These calculated values have been blurred a little, so none is exact

With approximate HSE06, we obtain for magnesium incorporated on the silicon sublattice adjacent to an oxygen interstitial (Mg$_{\mathrm{Si}}$–O$_{\mathrm{i}}$) in 4H-silicon carbide a pairing energy for E$_{F}$ at midgap (> 0 is attractive) of 1.03 eV.
With approximate r2SCAN, we obtain for migration of the Al$_{\mathrm{Cd}}$–V$_{\mathrm{Cd}}$ pair in zinc blende cadmium telluride (1- charge state) an E$_{m}$ (3D) of 2.04 eV.
Calculations on In migration by the interstitial mechanism in Ga2O3 [C2/m] (β-phase, charge +3) with approximate r2SCAN (remark: In r2SCAN a form with the displaced host atom further from the guest, or the host further rearranged, lies up to 0.2 eV below the lowest compact form) yield a migration barrier along [0 1 0] of 0.77 eV.
Calculations on lutetium incorporated on the hafnium sublattice adjacent to niobium incorporated on the hafnium sublattice (LuHf–NbHf) in monoclinic hafnia with approximate HSE06 yield a pairing energy for Lu$_{\mathrm{Hf}}^{-}$ + Nb$_{\mathrm{Hf}}^{0}$ -> (Lu$_{\mathrm{Hf}}$-Nb$_{\mathrm{Hf}}$)$^{-}$ (> 0 is attractive) of 0.13 eV.
With approximate HSE06, we obtain for F on O's site next to Zr on La's site in hexagonal La2O3 [P-3m1] a transition level ε(+/2+) measured from the VBM of 4.78 eV.
Calculations on migration of the hydrogen interstitial in rhombohedral lithium tantalate (1+ charge state) with approximate HSE06 yield a migration barrier along [1 $\bar{1}$ $\bar{1}$] of 0.57 eV.
Calculations on Br migration by the interstitial mechanism in ZnS [F-43m] (zinc-blende, charge +1) with approximate r2SCAN yield an E$_{m}$ (3D) of 0.7 eV.
Calculations on Cu on Ga's site in zinc-blende GaAs [F-43m] with approximate HSE06 yield a transition level ε(2-/-) measured from the VBM of 0.18 eV.
Calculations on F on O's site next to N on O's site in HfSiO4 [I41/amd] with approximate HSE06 (remark: the host may rearrange around F_O–N_O(-2); the host may rearrange around F_O(-1)) yield a pairing energy for E$_{F}$ at the CBM (> 0 is attractive) of -0.32 eV.
Calculations on boron incorporated on the silicon sublattice adjacent to boron incorporated on the silicon sublattice (BSi–BSi) in sinoite (disilicon dinitride oxide) with approximate HSE06 yield a pairing energy for B$_{\mathrm{Si}}^{-}$ + B$_{\mathrm{Si}}^{-}$ -> (B$_{\mathrm{Si}}$-B$_{\mathrm{Si}}$)$^{2-}$ (> 0 is attractive) of -1.08 eV.
With approximate HSE06, we obtain for a substitutional sulfur dopant adjacent to a substitutional silicon dopant (SGe–SiGe) in diamond-cubic germanium [Fd$\bar{3}$m] a pairing energy for E$_{F}$ at midgap (> 0 is attractive) of -0.07 eV.
Calculations on Hf migration by the interstitial mechanism in SnO2 [P42/mnm] (rutile, charge +4) with approximate HSE06 yield a migration barrier along [0 0 1] of 1.35 eV.
Calculations on B on Si's site next to O on N's site in β-Si3N4 [P63/m] with approximate HSE06 yield a pairing energy for E$_{F}$ at midgap (> 0 is attractive) of 2.02 eV.
With approximate HSE06, we obtain for a substitutional germanium dopant adjacent to an oxygen interstitial (Ge$_{\mathrm{Si}}$–O$_{\mathrm{i}}$) in diamond cubic silicon [Fd$\bar{3}$m] a pairing energy for Ge$_{\mathrm{Si}}^{0}$ + O$_{\mathrm{i}}^{0}$ -> (Ge$_{\mathrm{Si}}$-O$_{\mathrm{i}}$)$^{0}$ (> 0 is attractive) of 0.07 eV.
Calculations on yttrium incorporated on the aluminum sublattice adjacent to zinc incorporated on the aluminum sublattice (YAl–ZnAl) in alpha-aluminum oxide with approximate HSE06 yield a pairing energy for E$_{F}$ at the VBM (> 0 is attractive) of 0.15 eV.
Calculations on W migration by the interstitial mechanism in Y3Al5O12 [Ia-3d] (garnet, charge +2, unpaired electrons: 2) with approximate r2SCAN yield an E$_{m}$ (3D) of 1.14 eV.
With approximate HSE06, we obtain for O on N's site next to a vacancy of Al in wurtzite AlN [P63mc] a transition level ε(2-/-) measured from the VBM of 2.14 eV.
With approximate r2SCAN, we obtain for migration of the copper interstitial in rhombohedral LAO (2+ charge state, unpaired electrons: 1) an E$_{m}$ (3D) of 1.93 eV.
Calculations on fluorine incorporated on the oxygen sublattice adjacent to nitrogen incorporated on the oxygen sublattice (FO–NO) in zircon (ZrSiO$_{4}$) with approximate HSE06 (remark: the host may rearrange around F_O–N_O(-2)) yield a transition level ε(2-/0) measured from the VBM of 5.42 eV.
With approximate HSE06, we obtain for zinc incorporated on the indium sublattice adjacent to the phosphorus vacancy (ZnIn–VP) in zinc blende indium phosphide a transition level ε(0/2+) measured down from the CBM of 0.98 eV.
With approximate HSE06, we obtain for F on O's site next to Sb on Ge's site in rutile GeO2 [P42/mnm] a pairing energy for F$_{\mathrm{O}}^{+}$ + Sb$_{\mathrm{Ge}}^{+}$ -> (F$_{\mathrm{O}}$-Sb$_{\mathrm{Ge}}$)$^{2+}$ (> 0 is attractive) of -1.18 eV.
Calculations on migration of the In$_{\mathrm{Zn}}$–V$_{\mathrm{Zn}}$ pair in zinc blende ZnTe (1- charge state) with approximate HSE06 yield an E$_{m}$ (3D) of 1.84 eV.
With approximate HSE06, we obtain for the sulfur vacancy adjacent to the sulfur vacancy (VS–VS) in 2H-tungsten disulfide a pairing energy for neutral pair from neutral constituents (> 0 is attractive) of 0.3 eV.
With approximate HSE06, we obtain for beryllium incorporated on the boron sublattice adjacent to silicon incorporated on the boron sublattice (BeB–SiB) in BN (boron nitride) [F$\bar{4}$3m] a pairing energy for Be$_{\mathrm{B}}^{-}$ + Si$_{\mathrm{B}}^{+}$ -> (Be$_{\mathrm{B}}$-Si$_{\mathrm{B}}$)$^{0}$ (> 0 is attractive) of 0.58 eV.